1. InTe(100)/HfSi(210) interface: ML-r²SCAN+rVV10 (remark: this method failed a lab check) ideal work of separation 1.23 J/m²
2. In3NiO6(101) surface (Ibca, #73), from the bulk band edges: ML-HSE ionisation energy 6.77 eV
3. Ir2TiHfY (R-3, #148): ML-r²SCAN formation energy from the elements -0.86 eV/atom
4. crystalline VC/a-Al2O3 gate stack: ML-r²SCAN (remark: a learned potential made the glass; this method failed a lab check) Φm,eff 4.43 eV